Q: What does ML-DFT-r2SCAN give for the intermetallic Hf2TaRh(001) surface (P4/mmm)?
A: The surface energy γ is 2.02 J/m².

Q: What does ML-DFT-r2SCAN give for Sr2Ni3AlSi4 (strontium nickel aluminum silicide) (P-4m2)?
A: The plasma energy ħω_p is 4.66 eV.

Task: estimate the ML-DFT-r2SCAN result for amorphous Ta11.9La10.6Zr7.9Te2.6O66.9 (remark: a learned potential made the glass).
Answer: static dielectric constant 21.4

Q: What does ML-DFT-r2SCAN give for a neutral oxygen vacancy in TmTl(LaO3)2 (R-3) (O-rich growth conditions)?
A: The formation energy is 3.21 eV.